Surrogate-model predictions

Formula & Case & Functional & Migration barrier [eV] \\
\hline
zinc-blende BAs & V_B-mediated Ca_B diffusion, charge state +2 & surrogate r²SCAN & 3.64 \\